Compound  Space group  Theory  Unscreened Drude plasma energy [eV]
orthorhombic Hf3Ge2Al9  Immm  ML-DFT (r2SCAN)  4.05